formula & symmetry & system & theory & remark & result \\
\hline
Nb$_4$O$_5$ & P4$_2$/nmc, no. 137 & - & ML-r²SCAN+rVV10 & - & shear modulus G 133 GPa \\
amorphous Sn$_{0.75}$Ge$_{0.15}$Zn$_{0.1}$O$_{1.9}$ & - & - & ML-r2SCAN meta-GGA & a learned potential made the glass & low-frequency dielectric constant 13.9 \\
Fe$_4$AgSn$_3$ & P4/mmm, no. 123 & - & ML-r2SCAN meta-GGA & - & K$_0$ 105 GPa \\
Tb$_6$Ti$_6$SiSe$_6$O$_{17}$ & P-1, no. 2 & V$_\text{Se}$ & ML-r²SCAN with HSE06 band edges & further charges may be stable; 4f levels left out & charge-state transition level (+/0) referenced to the VBM 1.77 eV \\
BaWO$_4$ & I4$_1$/a, no. 88 & neutral V$_\text{O}$, O-rich regime & ML-HSE06 hybrid DFT & - & E$_{form}$ 5.36 eV \\
MgPd$_3$Sn$_3$ & R-3, no. 148 & - & ML-r2SCAN meta-GGA & - & resistivity ρ at 300 K 17.6 μΩ·cm \\
interface between AuSn and ZnO (000-1) & - & - & ML-r²SCAN with HSE06 band edges & this method failed a lab check & barrier height Φ$_{Bn}$ 0.21 eV \\
ZnAl2Sb2O7 & R32 & at 300 K & ML-r2SCAN meta-GGA & - & monoisotopic lattice thermal conductivity 4.2 W m-1 K-1 \\
BaTaNbTe4 & Pbcm & temperature: 300 & ML-r2SCAN meta-GGA & - & average LTC at 300 K excluding isotope scattering, from r2SCAN Boltzmann transport calculations 2.07 W m-1 K-1 \\
amorphous Te$_{0.68}$Sb$_{0.1}$Ge$_{0.09}$Si$_{0.09}$As$_{0.04}$ & - & - & ML-r²SCAN+D3 & a learned potential made the glass & form. energy 0.04 eV per atom \\
(110) Ba$_2$Sn$_3$O$_8$ surface & C2/m, no. 12 & from the bulk band edges & ML-r2SCAN meta-GGA & - & ionization potential (IP) 5.50 eV \\
monolayer PtTe2 on TiS2 & - & - & ML-r²SCAN+rVV10 & - & ideal work of separation (unrelaxed) 0.31 J/m^2 \\